Estimated by a model fitted to DFT

Ga2O3(01-12) [R-3c]/SnWO4(010) [Pnna] interface by surrogate r2SCAN+rVV10 => work of interfacial separation 0.79 J m⁻²
TaAs2(20-1) [C2/m]/VNi3(001) [I4/mmm] interface by surrogate r2SCAN+rVV10 => work of interfacial separation 3.62 J m⁻²